Read every value below as a machine-learned estimate of what the stated method would give, not as a calculation or measurement. Some random noise has been added.

Entry for rutile-type SnO2(110) covered first with 3/4 ML of Cl and then with Rh(001) (remark: not checked against measurements): ML-estimated r2SCAN relaxed work of separation (impurity left on the energetically preferred surface) = about 0.1 J/m2.
Result for Pd(001) on RuO2(101) (rutile structure) with B at an areal density of 9.6 nm^-2 trapped beneath the film (remark: not checked against measurements), ML-estimated r2SCAN level, impurity-modified work of separation: 2.22 J/m².
The table lists the ML-estimated HSE06 interstitial-to-cluster binding energy for one Mn atom in an interstitial position bound to a single Te2V defect in germanium (remark: all defects neutral) as about 2.4 eV.
This section concerns the F-on-Si substitution with S on the Ge sublattice as its nearest neighbour in SiGe, whose binding energy (energy released when two neutral defects form a neutral pair) in ML-estimated HSE06 is about 2.9 eV.
Going by ML-estimated r2SCAN, the relaxed work of separation (cost per unit area of detaching the film, with the impurity on the more favourable face) for the interface between Au(111) and O-ended delafossite-type PtCoO2(0001) containing 8.3 S atoms per square nanometre (remark: not checked against measurements) should be about 0.5 J/m².
As for wurtzite GaN with substitutional Sb on the N site sitting right next to an extra Pd atom between lattice sites, the pair binding energy (neutral charge states, negative if unbound) with ML-estimated HSE06 comes out at 1.6 eV.
In the ML-estimated HSE06 description of Ba on the Si sublattice with an empty Ge lattice site as its nearest neighbour in SiGe, the binding energy (cost of moving the two defects far apart, all species neutral) is 2.9 eV.
Based on ML-estimated r2SCAN, the relaxed work of separation (impurity left on the energetically preferred surface) for Sn(100) on ε-TaN-type TaN(10-11) with 1.4e15 Cr atoms per square centimetre where the two meet (remark: not checked against measurements) is estimated at 3.1 J/m².
If ML-estimated r2SCAN is used for a single Te atom replacing Si sitting between the amorphous Y2O3 film and the SiGe(001) surface (remark: an idealized interface; a learned potential made the glass), the resulting interfacial segregation energy (energy at the preferred interface site, taking the semiconductor interior as zero) is -1.7 eV.
Applied to the nearest-neighbour pair of Ba occupying one Ge site and the Cu-on-Ge substitution in germanium, ML-estimated HSE06 gives the defect-pair binding energy (all species neutral, positive for attraction) as about 2.0 eV.
Density functional theory with ML-estimated r2SCAN puts the interfacial segregation energy (energy at the preferred interface site, taking the semiconductor interior as zero) for one Na atom in an interstitial position at the interface between PdBi2 and SiGe(110) (remark: an idealized interface) at -1.4 eV.
Here the interface segregation energy for In on a host lattice site at an interface site in the amorphous Al0.6Si0.4O1.7/Si(001) stack (remark: an idealized interface; a learned potential made the glass) is given by ML-estimated r2SCAN as -0.3 eV.
